compound	symmetry	system	theory	result
orthorhombic Zn<sub>2</sub>GaGeSiAs<sub>5</sub>(2 0 1) surface	C222<sub>1</sub>, orthorhombic	-	an ML model of the study of adsorption in HSE06+D4 (starting from r2SCAN+rVV10's structures)	adsorption energy E<sub>ads</sub> of CO calculated using HSE06 with the D4 dispersion correction -0.60 eV
K2SrAg5Bi3Sb2	I23	(100) surface	ML-RPBE	DFT-RPBE adsorption energy E<sub>ads</sub> of H 0.25 eV